Estimated by a model fitted to DFT

We ran estimated HSE06 on the nearest-neighbour configuration of an interstitial Cr atom and a single Zr atom replacing Hf in monoclinic HfO2 (remark: shallow levels aren't counted) and found that its E(0/-1) − E_VBM is 4.83 eV. When the nearest-neighbour configuration of F on the C sublattice and substitutional Lu on the C site in 4H-SiC is calculated with ML-HSE06 (remark: shallow levels aren't counted), the ε(+4/+3) above the valence band maximum is 0.26 eV. We ran ML-estimated HSE06 on the P monovacancy paired with one Na atom in an interstitial position at nearest-neighbour distance in zinc-blende GaP (remark: shallow levels aren't counted) and found that its transition level above valence band (+2/0) is 0.81 eV. When interstitial manganese beside substitutional calcium on the aluminum sublattice in α-Al2O3 (space group R-3c) is calculated with estimated HSE06 (remark: shallow levels aren't counted), the thermodynamic 0/-1 level above the valence band is 5.82 eV. We ran estimated HSE06 on a complex of tantalum in place of one scandium atom and a copper atom at an interstitial site in bixbyite Sc2O3 (remark: shallow levels aren't counted) and found that its location of ε(+1/0) above the valence band edge is 4.92 eV. When a nearest-neighbor pair of a Zr_Ga substitution and arsenic in place of one nitrogen atom in hexagonal GaN is calculated with ML-predicted HSE06 (remark: shallow levels aren't counted), the energy of the +2/+1 transition above the valence band top is 0.03 eV. We ran ML-predicted HSE06 on a complex of the Br_O substitutional defect and an interstitial N atom at nearest-neighbour separation in wurtzite ZnO (remark: shallow levels aren't counted) and found that its energy of the +2/+1 transition above the valence band top is 0.48 eV. We ran ML-HSE06 on the first-neighbour pair formed by a single Zr atom replacing Si and Na on the Si sublattice in α-quartz SiO2 (remark: shallow levels aren't counted) and found that its +1/0 ionization level above the VBM is 1.58 eV. We ran surrogate HSE06 on substitutional Al on the Ca sublattice paired with a Ba_Ca substitution in CaF2 (space group Fm-3m) (remark: shallow levels aren't counted) and found that its thermodynamic charge transition level (+2/+1) from the valence band is 0.76 eV. When the 1NN complex of one Hf atom in place of a host Mo atom with Se occupying one S site in 2H-MoS2 (space group P63/mmc) is calculated with ML-estimated HSE06 (remark: shallow levels aren't counted), the ε(0/-1) − E_V is 0.19 eV. We ran surrogate DFT-HSE06 on interstitial Na next to interstitial vanadium (V, which isn't a vacancy) in diamond cubic Si (space group Fd-3m) (remark: shallow levels aren't counted) and found that its ε(+1/0) − E<sub>v</sub> is 0.92 eV. We ran ML-estimated HSE06 on the 1NN complex of substitutional Te on the O site with Cd substituting for Be in wurtzite BeO (remark: shallow levels aren't counted) and found that its 0/-2 level relative to the VBM is 8.02 eV. We ran estimated HSE06 on the nearest-neighbour configuration of an interstitial O atom and substitutional C on the O site in monoclinic ZrO2 (space group P21/c) (remark: shallow levels aren't counted) and found that its thermodynamic +4/+2 level above the valence band is 2.6 eV. We ran estimated HSE06 on boron replacing a germanium atom paired with interstitial nickel in SiGe, ordered as zinc blende (the real alloy is random) (remark: shallow levels aren't counted) and found that its position of the 0/-1 level above the VBM is 0.41 eV. We ran surrogate HSE06 on Ca replacing a Si atom next to a Si vacancy in orthorhombic Si2N2O (remark: shallow levels aren't counted) and found that its transition level above valence band (+1/0) is 0.94 eV. We ran estimated HSE06 on F in place of one O atom paired with Lu substituting for Si in ZrSiO4 (space group I41/amd) (remark: shallow levels aren't counted) and found that its 0/-2 ionization level above the VBM is 5.8 eV.